Output of a DFT surrogate for real and hypothetical materials:

## Mg0.1875Zn0.8125O/ZnO on AlN(0001)
ML-HSE06 + SOC results
remark: this method failed a lab check
hole barrier from the first layer into the second: -0.17 eV

## junction between GaAs and AlGaAs (25% Al), coherently strained to (001)-oriented AlAs0.3125P0.6875
ML-HSE06 + SOC results
remark: this method failed a lab check
hole barrier from the first layer into the second: 0.16 eV